Properties predicted by machine learning for real and hypothetical materials (not simulated directly).

Within ML-DFT (r2SCAN), the (021) surface of orthorhombic SrGa2CaO5 in Pnma is found to have a VBM depth below vacuum of 5.37 eV.
The (212) surface of tetragonal CaYAu2 in P4/mmm was studied in ML-DFT (r2SCAN), where its E_vac − E_F equals 3.00 eV.
Within ML-DFT (LDA), orthorhombic AlPtSi in Pnma is found to have a bulk modulus B of 173 GPa.
Within ML-r²SCAN on a learned potential's paths, Va_B migration in tetragonal NdRu2B2 in I4/mmm (path: the easiest) is found to have an E_m of 3.32 eV.
tetragonal PbTiO3(210) contacted by Zr3Te(100) was studied in ML-r²SCAN+rVV10 with HSE06 band edges (remark: this method failed a lab check), where its Schottky barrier height for electrons equals 0.31 eV.
triclinic Ba3V4Ag3Ge3Pt2 in P-1 was studied in ML-DFT (r2SCAN), where its bulk modulus B equals 60 GPa.
W8InIr7O32 in P1 was studied in ML-r²SCANh, where its estimated band gap equals 1.08 eV.
Cu2ZnGeS4(001) contacted by Ag(110) was studied in ML-r²SCAN+rVV10 with HSE06 band edges (remark: this method failed a lab check), where its Schottky barrier height for electrons equals 0.58 eV.
A neutral vacant nitrogen site (VN) in monoclinic Ba4PdN in C2/m (μ_N at the N-rich limit) was studied in ML-DFT (r2SCAN), where its formation energy equals 1.58 eV.
Within ML-DFT (r2SCAN), the (110) surface of Ta3Si in Pm-3n is found to have an E_vac − E_F of 4.12 eV.
Within ML-DFT (r2SCAN), a single gallium impurity atom in hexagonal Ag in P6_3/mmc is found to have a solution energy relative to the elemental solute of -0.06 eV.
Within ML-DFT (r2SCAN), BaSr2Mg2F10 in Pmn21 is found to have an estimated band gap of 7.71 eV.
V8Bi3TeRu2S18 in R3m was studied in ML-r²SCAN+D4, where its heat of formation equals -0.86 eV per atom.
Interstitial H in Ag10Si4O13 in P-1 was studied in ML-DD-RSH-CAM (remark: further charges may be stable), where its (+/0) donor level above the valence band equals 2.45 eV.
amorphous SiO2/HfO2 with an oxide layer of 75% Y and 25% Mg was studied in ML-DFT (r2SCAN) (remark: a learned potential made the glass; this method failed a lab check; the HfO2 is largely crystalline), where its V_t shift equals -0.390 V.
Within ML-r²SCAN+rVV10, the TcI2 homobilayer (remark: this method failed a lab check) is found to have a reversible work of separation per unit interface area of 0.239 J m⁻².
orthorhombic Na2CdSi2O6 in Pmn2_1 was studied in ML-DFT (r2SCAN), where its effective mass of electrons equals 0.50 m_0.
Within ML-DFT (r2SCAN), trigonal Mg2ZrFe6CoAs4 in P3m1 is found to have an elastic shear modulus of 48.3 GPa.
Within ML-r²SCAN+rVV10, SrSn(010)/BaNiO3(10-10) (remark: this method failed a lab check) is found to have a work of separation (WoS) of 1.42 J m⁻².
orthorhombic NaAu2Tl in Cmcm was studied in ML-DFT (r2SCAN), where its estimated band gap equals 0.00 eV.
RuAl(110)/Li2Te(110) was studied in ML-r²SCAN+rVV10 (remark: this method failed a lab check), where its work of separation (WoS) equals 1.31 J m⁻².
the HfC(001)–Sr(111) interface was studied in ML-r²SCAN+rVV10 (remark: this method failed a lab check), where its interfacial cleavage energy equals 1.30 J m⁻².
Within ML-DFT (r2SCAN), triclinic SnPo7O16 in P1 is found to have a direction-averaged phonon thermal conductivity of the isotopically pure crystal at 300 K from the Boltzmann transport equation with r2SCAN of 1.49 W/m-K.
Within ML-r²SCAN+rVV10, ZnAl2Te4(100)/ZrS2(0001) (remark: this method failed a lab check) is found to have a work of separation (WoS) of 0.12 J m⁻².
Within ML-DFT (r2SCAN), amorphous Ta70Ti23N7 (remark: a learned potential made the glass; the modulus is about 15% above a fully relaxed glass's) is found to have a Young's modulus E of 138 GPa.
rhombohedral V4Cr14As2Rh7C8 in R3m was studied in ML-DFT-PBEsol, where its electrical resistivity at 300 K equals 85 μΩ-cm.
single-layer MoSi2N4 in contact with Hf(0001) was studied in ML-r²SCAN+rVV10 with HSE06 band edges (remark: this method failed a lab check), where its Schottky barrier height for electrons equals 0.14 eV.
Within ML-HSE06 + SOC, the GaP0.125As0.875/ZnSe0.625S0.375 heterojunction (substrate: ZnS0.125Se0.875(001)) (remark: this method failed a lab check) is found to have a valence band offset ΔE_v (positive if lower in the second layer) of 1.04 eV.
single-layer antimonene in contact with Fe(110) was studied in ML-r²SCAN+rVV10 with HSE06 band edges (remark: this method failed a lab check), where its Schottky barrier height for electrons equals 0.81 eV.
tetragonal SIrGa6 in P4/mmm was studied in ML-r²SCAN, from the Fermi surface, where its average plasma frequency equals 4.77 eV.
A magnesium dopant on a copper site (MgCu) in chalcopyrite CuInTe2 was studied in ML-r²SCAN+rVV10 with HSE06 band edges (remark: further charges may be stable), where its (+/0) donor level above the valence band equals 1.02 eV.
FeSi26C27 in F-43m was studied in ML-DFT (r2SCAN), where its heat of formation equals -0.23 eV per atom.